Surrogate-model predictions (not calculations):

crystal, theory, remark, electron barrier [eV]
monolayer TiS3 in contact with HfN (100), ML-r²SCAN+rVV10 with HSE06 band edges, this method failed a lab check, 0.07
monolayer phosphorene on IrTe2, ML-r²SCAN+rVV10 with HSE06 band edges, this method failed a lab check, 1.07
monolayer SnO in contact with Ti3C2Cl2, ML-r²SCAN+rVV10 with HSE06 band edges, this method failed a lab check, 2.50
monolayer antimonene in contact with V (110), ML-r²SCAN+rVV10 with HSE06 band edges, this method failed a lab check, 0.79